Tl(0001) on CaO(110) (rock salt structure)
functional: ML-r2SCAN+rVV10 with HSE06 band edges
electron barrier: 2.0 eV

In0.5Al0.4375Ga0.0625As/GaAs interface (substrate: GaAs(001))
functional: ML-HSE06 with spin–orbit coupling
remark: this method failed a lab check
electron barrier from the first layer into the second: 0.0 eV

Sr4In2N (101) surface in I4_1/amd
functional: ML-DFT-r2SCAN
work function: 2.4 eV

Pb (111) deposited on Li3PO4 (110)
functional: ML-r2SCAN+rVV10
remark: this method failed a lab check
work of separation: 0.3 J/m²

InP (110) with a Hf5Ge3 overlayer
functional: ML-DFT-r2SCAN
interface energy: 0.1 J/m²

AlGaAs2 (001) with a ZrB12 overlayer
functional: ML-DFT-r2SCAN
interface energy: 1.5 J/m²

MgSc2S4 (110) on top of trigonal SiO2 (10-11), coincidence cell 2
functional: ML-r2SCAN+rVV10 with HSE06 band edges
valence offset (film less substrate): 2.9 eV

PdGe4O4 in F-43m
functional: ML-DD-r2SCANH with spin-orbit coupling
predicted band gap: 3.2 eV

TlSrAlCl6 in P-31c
functional: ML-r2SCAN+U+rVV10
predicted band gap: 4.7 eV

BaNb4O11 in P6_322
functional: ML-DFT-r2SCAN
mean electron effective mass: 3 electron masses

RhAuZn in P63/mmc, (11-20) surface
functional: an ML model of the study of adsorption in HSE06+D4 (starting from r2SCAN's structures)
adsorption energy of H by HSE06+D4: -0.7 eV

Pd (111) deposited on TiC (110)
functional: ML-r2SCAN+rVV10
remark: this method failed a lab check
work of separation: 4.6 J/m²